Approximate values from a learned model for possibly hypothetical materials (not simulated directly).

With ML-r²SCAN+U, we obtain for Ba$_5$FeSi$_6$O$_{18}$ (P$\bar{1}$, triclinic) (T/K = 300) a heat capacity weighted anharmonic linewidth percent of frequency of 3.39.

Calculations on Pt2CuGe (I4/mmm) with ML-r2SCAN yield an elastic constant (C66) of 99.7 GPa.